Estimated by a model fitted to DFT

crystal; system; functional; binding energy for E_F pinned at the conduction band's bottom [eV]
rhombohedral LaAlO3; one As atom in place of a host O atom adjacent to a single Ga atom replacing Al; surrogate HSE06; 0.21